A fitted model's guesses for possibly hypothetical materials (not simulated directly)

Calculations on C18H32MnN2O8P2 (111) (No. 2) (from the bulk band edges) with ML-r2SCAN+rVV10 yield an IP of 4.2 eV.